| Compound | Symmetry | Theory | Result |
|---|---|---|---|
| AuCu₄Sc | F4̄3m | ML-r2SCAN | absorptive part ε_2 of the complex permittivity for 633 nm light 17.4 |
| Th6CSi2 | Fm-3m | ML-r²SCAN+rVV10 | estimated SOC-corrected band gap 0.00 eV |